# Estimates from a network trained on simulations for materials that may not exist

Calculations on the InGaSb2(100) [zincblende (110)]/HgIn(01-12) interface with ML-r2SCAN+rVV10 (remark: this method failed a lab check) yield an ideal work of separation (W_sep) of 0.83 J m-2. With ML-r2SCAN+rVV10, we obtain for the K2PtCl4(100)/LiF(100) interface (remark: this method failed a lab check) an ideal work of separation (W_sep) of 0.16 J m-2. Calculations on the Nb3Te(111)/YB12(100) interface with ML-r2SCAN+rVV10 (remark: this method failed a lab check) yield an ideal work of separation (W_sep) of 4.52 J m-2. With ML-r2SCAN+rVV10, we obtain for Fm-3m LiBr(100) on Fm-3m MgO(100) (remark: this method failed a lab check) an ideal work of separation (W_sep) of 0.30 J m-2. With ML-r2SCAN+rVV10, we obtain for the RbTmS2(10-14)/BaF2(110) interface (remark: this method failed a lab check) an ideal work of separation (W_sep) of 0.75 J m-2. With ML-r2SCAN+rVV10, we obtain for the TaRuSb(110)/Cs2SnCl6(111) interface (remark: this method failed a lab check) an ideal work of separation (W_sep) of 0.88 J m-2. With ML-r2SCAN+rVV10, we obtain for the CdCN2(11-20)/AgF(100) [Fm-3m] interface (remark: this method failed a lab check) an ideal work of separation (W_sep) of 1.01 J m-2. Calculations on the cubic ZnS(110)/ZnAs2(100) interface with ML-r2SCAN+rVV10 (remark: this method failed a lab check) yield an ideal work of separation (W_sep) of 0.47 J m-2. With ML-r2SCAN+rVV10, we obtain for the Ru(10-11)/BiOF(001) interface (remark: this method failed a lab check) an ideal work of separation (W_sep) of 0.91 J m-2. Calculations on the hexagonal YSi2(10-10)/BaMg2Sb2(0001) interface with ML-r2SCAN+rVV10 (remark: this method failed a lab check) yield an ideal work of separation (W_sep) of 0.84 J m-2. Calculations on the RbErS2(10-14)/ZnTe(110) interface with ML-r2SCAN+rVV10 (remark: this method failed a lab check) yield an ideal work of separation (W_sep) of 0.38 J m-2. Calculations on the HfIr3(110)/LaB6(111) interface with ML-r2SCAN+rVV10 (remark: this method failed a lab check) yield an ideal work of separation (W_sep) of 3.75 J m-2. With ML-r2SCAN+rVV10, we obtain for the Zr5Si3(0001)/CaWO4(101) interface (remark: this method failed a lab check) an ideal work of separation (W_sep) of 1.73 J m-2. Calculations on I4/mmm Pt2Si(100) on P63/mmc WSe2(0001) with ML-r2SCAN+rVV10 (remark: this method failed a lab check) yield an ideal work of separation (W_sep) of 0.64 J m-2. Calculations on the CaTiO3(010)/Lu2Sn2O7(110) interface with ML-r2SCAN+rVV10 (remark: this method failed a lab check) yield an ideal work of separation (W_sep) of 1.52 J m-2. Calculations on the ZnSe(100)/CuPN2(110) interface with ML-r2SCAN+rVV10 (remark: this method failed a lab check) yield an ideal work of separation (W_sep) of 1.02 J m-2. Calculations on the ScPt3(111)/Bi12SiO20(100) interface with ML-r2SCAN+rVV10 (remark: this method failed a lab check) yield an ideal work of separation (W_sep) of 1.69 J m-2. Calculations on the ZrSi2(010)/tetragonal BaTiO3(110) interface with ML-r2SCAN+rVV10 (remark: this method failed a lab check) yield an ideal work of separation (W_sep) of 1.96 J m-2. Calculations on the AlAs(110)/BaZnF4(010) interface, coincidence cell 2 with ML-r2SCAN+rVV10 (remark: this method failed a lab check) yield an ideal work of separation (W_sep) of 0.81 J m-2. Calculations on the NbAs2(10-1)/LaNi2(100) interface with ML-r2SCAN+rVV10 (remark: this method failed a lab check) yield an ideal work of separation (W_sep) of 2.55 J m-2. With ML-r2SCAN+rVV10, we obtain for the AgAuF4(100)/Cu2WS4(001) interface (remark: this method failed a lab check) an ideal work of separation (W_sep) of 0.32 J m-2. With ML-r2SCAN+rVV10, we obtain for the TiSi2(021) [Cmcm]/Ba3As2O8(01-12) interface, coincidence cell 2 (remark: this method failed a lab check) an ideal work of separation (W_sep) of 0.79 J m-2. With ML-r2SCAN+rVV10, we obtain for the V2AlC(0001)/rhombohedral MoS2(0001) interface, coincidence cell 2 (remark: this method failed a lab check) an ideal work of separation (W_sep) of 2.32 J m-2. Calculations on the FePt(101)/Ca2Ta2O7(110) interface with ML-r2SCAN+rVV10 (remark: this method failed a lab check) yield an ideal work of separation (W_sep) of 1.00 J m-2. With ML-r2SCAN+rVV10, we obtain for the V3Si(100)/InGaP2(100) [zincblende (110)] interface (remark: this method failed a lab check) an ideal work of separation (W_sep) of 2.75 J m-2. With ML-r2SCAN+rVV10, we obtain for P63/mmc Ti3Al(0001) on P42/nmc ZrO2(101) (remark: this method failed a lab check) an ideal work of separation (W_sep) of 2.56 J m-2. With ML-r2SCAN+rVV10, we obtain for the CuAlS2(101)/OsAl2(001) interface (remark: this method failed a lab check) an ideal work of separation (W_sep) of 1.56 J m-2. With ML-r2SCAN+rVV10, we obtain for the Cu2CdSnS4(001)/SrGa2Te4(010) interface (remark: this method failed a lab check) an ideal work of separation (W_sep) of 0.62 J m-2. Calculations on the Li2O(111)/MgAl2Se4(0001) interface with ML-r2SCAN+rVV10 (remark: this method failed a lab check) yield an ideal work of separation (W_sep) of 0.24 J m-2. Calculations on the TiTe2(0001)/SrTiO3(100) interface with ML-r2SCAN+rVV10 (remark: this method failed a lab check) yield an ideal work of separation (W_sep) of 0.43 J m-2. Calculations on the Cu2GeTe3(010)/BaS(100) interface with ML-r2SCAN+rVV10 (remark: this method failed a lab check) yield an ideal work of separation (W_sep) of 0.38 J m-2. Calculations on the AlGaN2(010) [wurtzite (10-10)]/InSe(0001) [P63/mmc] interface with ML-r2SCAN+rVV10 (remark: this method failed a lab check) yield an ideal work of separation (W_sep) of 0.37 J m-2.